The following values are all machine-learning estimates of the named functional's results, rather than calculations or measurements. Some random noise has been added.

Entry for Ag incorporated on the Ga sublattice neighboring Cl at an interstitial site in gallium(III) antimonide: ML-HSE06 binding energy E_b (isolated defects minus complex) for neutral defects = 0.9 eV.
The ML-r2SCAN result for the relaxed film-substrate work of separation of the Bi(0001)-on-Ti2N(101) interface carrying chlorine at 3.5 atoms per nm² (remark: not checked against measurements) is 0.45 J/m².
ML-HSE06 predicts the association energy (neutral pair from neutral constituents, isolated defects minus complex) for a pair made of Sr at a substitutional site and Ta at a substitutional site in silicon-I to be about 3.4 eV.
If you need the trap binding energy (last interstitial only, all species neutral, positive if trapped) for one palladium atom in an interstitial position attached to the dopant-decorated vacancy P4V in diamond-cubic Ge (Fd-3m), ML-HSE06 gives 3.71 eV.
Estimated energy of segregation (dopant at the optimal interface site minus dopant in the semiconductor) for an extra silver atom between lattice sites at an interface site in the Sr/Si(111) stack (remark: an idealized interface) (ML-r2SCAN): -3.2 eV.
According to ML-HSE06, the neutral-interstitial binding energy for the defect in diamond-cubic Ge (Fd-3m) made by adding interstitial oxygen to a cluster of three Si substituted next to a vacancy equals about 2.9 eV.
Question: For TiC(110) covered first with 1.9e14 chlorine atoms per square centimetre and then with Ba(110) (remark: this method has passed no lab check, and failed one on pairs that react), what is the relaxed separation energy per unit area in ML-r2SCAN+rVV10? Answer: about 2.5 J/m².
Turning to the V3Ge/SiGe(110) interface with an interstitial gold atom (remark: an idealized interface), the ML-r2SCAN best-site segregation energy (interface minus semiconductor interior) amounts to -2.7 eV.
ML-r2SCAN | Cu(111) bonded to Al-terminated Nb2AlC(0001) with 1.2e15 manganese atoms per square centimetre in between (remark: not checked against measurements) | impurity-modified work of separation | 2.9 J/m²
Checked the ML-HSE06 binding energy of the complex (positive = bound) for neutral pair from neutral constituents for a Se substitutional on Si paired with the Cr interstitial (Se(Si)–Crᵢ) in zinc blende SiGe (F4̄3m, cubic, atomically ordered alloy) and got about 0.2 eV.
Next is the In(101)/Nb-terminated NbB2(0001) junction incorporating carbon at 5.3 atoms per nm² (remark: this method has passed no lab check, and failed one on pairs that react), where ML-r2SCAN+rVV10 puts the relaxed work of separation at about 2.4 J/m².
Based on ML-HSE06, the binding energy (positive if they attract) (between neutral defects) for C on Ga's site next to N on O's site in β-Ga2O3 (C2/m) is estimated at 2.97 eV.
Note that the ML-HSE06 sequential binding energy (energy with which the preformed neutral cluster holds one further neutral interstitial) for sodium at an interstitial site held at a monovacancy with one Bi substituted in its first shell in diamond cubic Si (Fd-3m) is 2.0 eV.
